Machine-learning estimates, not calculations

beta-Ga₂O₃, vacancy-yttrium pair (V_Ga–Y_Ga) by ML-estimated HSE06 hybrid DFT (remark: shallow levels aren't counted) → (2-/3-) charge transition level above the VBM 2.13 eV
diamond cubic Si (Fd3̄m), scandium-magnesium pair (Sc_Si–Mg_Si) by ML-HSE06 hybrid DFT (remark: shallow levels aren't counted) → (0/-) charge transition level above the VBM 0.59 eV
rutile TiO₂ (P4₂/mnm), potassium-sodium pair (Kᵢ–Na_Ti) by ML-estimated HSE06 hybrid DFT (remark: shallow levels aren't counted) → (0/2-) charge transition level above the VBM 0.8 eV
2H-WS₂, selenium-carbon pair (Se_S–C_S) by surrogate HSE06 hybrid DFT (remark: shallow levels aren't counted) → (-/2-) charge transition level above the VBM 1.4 eV
alpha-Al2O3 (R-3c), Sn on Al's site next to interstitial C by ML-predicted HSE06 hybrid DFT (remark: shallow levels aren't counted) → (+/0) charge transition level above the VBM 4.41 eV
wurtzite GaN (P63mc), Na on Ga's site next to interstitial Fe by ML-estimated HSE06 hybrid DFT (remark: shallow levels aren't counted) → (2+/+) charge transition level above the VBM 0.2 eV
wurtzite AlN (P6₃mc), phosphorus-gallium pair (P_Al–Ga_N) by estimated HSE06 hybrid DFT (remark: shallow levels aren't counted) → (0/2-) charge transition level above the VBM 4.77 eV
α-quartz SiO2 (P3221), Br on O's site next to Ca on Si's site by estimated HSE06 hybrid DFT (remark: shallow levels aren't counted) → (2+/+) charge transition level above the VBM 0.32 eV